{"formula": "Y4Ga3Ge8", "sg": "P-3m1", "xc": "ML-DFT-r2SCAN", "formation energy [eV/atom]": -0.54}
{"formula": "Al4 N8 Si1 Zn2 Zr1", "sg": "P1, #1", "xc": "ML-DFT-r2SCAN", "formation energy [eV/atom]": -1.28}
{"formula": "C4 Ge1 Ni2 Zn1 Zr8", "sg": "P-6m2, #187", "xc": "ML-DFT-PBEsol", "formation energy [eV/atom]": -0.67}
{"formula": "F6 Fr2 Mo1 Rb1", "sg": "Fm-3m, #225", "xc": "ML-r2SCAN+U", "formation energy [eV/atom]": -2.97}
{"formula": "magnesium germanium nitride", "sg": "Cm, #8", "xc": "ML-DFT-r2SCAN", "formation energy [eV/atom]": -0.64}
{"formula": "ordered BaSr₀.₅Ca₀.₅Y₂S₅", "sg": "I4mm, #107", "xc": "ML-DFT-r2SCAN", "formation energy [eV/atom]": -2.40}
{"formula": "Au3 Ga1 Y2 Zn4", "sg": "P-4m2, #115", "xc": "ML-DFT-r2SCAN", "formation energy [eV/atom]": -0.55}
{"formula": "Sn1 Ti1 Zn2", "sg": "P4/mmm, #123", "xc": "ML-DFT-r2SCAN", "formation energy [eV/atom]": -0.20}